Neural-network predictions for real and hypothetical materials (not first-principles results).

Crystal & Space group & Case & Method & Remark & Result \\
\hline
Sc$_2$Hf$_3$O$_3$ & P6$_3$/mmc & - & ML-r2SCAN meta-GGA & - & ΔH$_f$ -2.2 eV per atom \\
Nb12SiNi2Ge & I4/mmm & - & ML-r2SCAN meta-GGA & - & ΔH$_f$ -0.2 eV per atom \\
Ca$_2$Ac$_3$Ti$_2$Fe$_3$O$_{15}$ & R$\bar{3}$m & Va$_{O}^{×}$ center, at the O-rich extreme & ML-r2SCAN meta-GGA & - & ΔE$_f$ 4.2 eV \\
CuZn(110)/Al-ended lithium aluminate (101) & - & - & ML-r2SCAN+rVV10 with HSE06 band edges & - & barrier height Φ$_{Bn}$ 3.1 eV \\
VCoSi in contact with c-BN(110) & - & - & ML-r2SCAN with HSE06 band edges & this method failed a lab check & barrier height Φ$_{Bn}$ 3.0 eV \\
a-Zn$_{0.37}$In$_{0.33}$Ge$_{0.18}$Mg$_{0.12}$O$_{1.34}$ & - & - & ML-r2SCAN+rVV10 & a learned potential made the glass & density 5.6 g/cm3 \\
Y$_3$ZrAs$_5$ & Im$\bar{3}$m & - & ML-r2SCAN meta-GGA & - & elastic shear modulus 40 GPa \\
RbNb$_6$Se$_8$ (10$\bar{1}$0) & P$\bar{3}$ & - & ML-RPBE & - & RPBE adsorption energy of C 2.0 eV \\